Surrogate-model predictions for known or invented materials (not calculations).

crystal  theory  shortest distance across the interface [Å]
bcc Na(110)/half-Heusler DyNiSb(110) junction  ML-r²SCAN+rVV10  2.88